Approximate values from a learned model for known or invented materials (not first-principles results).

non-crystalline 75.7ZrO2·13Nb2O5·11.3BaO by ML-r²SCAN+rVV10 (remark: a learned potential made the glass) → ΔE_f -3.45 eV/atom
amorphous Si54Ge46 oxynitride with 44% N by ML-r²SCAN+rVV10 (remark: a learned potential made the glass) → ΔE_f -1.57 eV/atom
non-crystalline C45H55 (density 2.168 g/cm³) by ML-r²SCAN+rVV10 (remark: a learned potential made the glass) → ΔE_f 0.11 eV/atom
non-crystalline Ba6C32O5H57 (density 1.902 g/cm³) by ML-r²SCAN+rVV10 (remark: a learned potential made the glass) → ΔE_f -0.43 eV/atom